# Estimates from a network trained on simulations for known or invented materials (not first-principles results)

When BaMnV2 (Cmcm, no. 63) is calculated with ML-r²SCAN, the predicted bandgap energy is 0.00 eV.
When lithium iodide (100) (Fm-3m) on GST124 (0001) (R-3m) is calculated with ML-r2SCAN+rVV10 with HSE06 band edges, the barrier height for holes going from the film to the substrate is -1.58 eV.
We ran ML-r²SCAN on Sr26Ge3Bi12Sb4O20 (Pmn21, no. 31) and found that its electron band mass is 0.42 m_0.
We ran ML-HSE06 on the (001) face of C6H8K2O8 (P21/c, no. 14) (from the bulk band edges) and found that its ionisation energy is 6.73 eV.
We ran ML-r2SCAN+rVV10 on Cs4RbCl5 (Immm, no. 71) and found that its predicted bandgap energy is 5.40 eV.
When C8H8K2O8Zn (C2/c, no. 15) is calculated with ML-r2SCAN+rVV10, the hole effective mass is 16.6 m_0.
When a-SiO2/(Ga,Na)O_x/a-HfO2 (Ga:Na = 50:50 in the interlayer) is calculated with ML-r²SCAN (remark: a learned potential made the glass; this method failed a lab check; the HfO2 is largely crystalline), the V_t shift is -0.855 V.
When the (101) surface of Ba2MgWO6 (I4/m) (from the bulk band edges) is calculated with ML-HSE06, the ionisation energy is 4.98 eV.